Estimated by a model fitted to DFT

Compound; Theory; Work of separation [J/m²]
Nb₅N₆(0001) [P6₃/mcm] grown on cobalt(0001) [P6₃/mmc]; surrogate r²SCAN+rVV10; 2.7
Cmcm NbB(010) on P63/mcm Ti5Si3(10-11); surrogate r²SCAN+rVV10; 4.7